Estimated by a model fitted to DFT

| crystal | method | remark | work of separation [J/m²] |
|---|---|---|---|
| B-terminated MoB₂(0001)/Sc(0001) interface | surrogate r2SCAN+rVV10 | this method has passed no lab check, and failed one on pairs that react | 5.4 |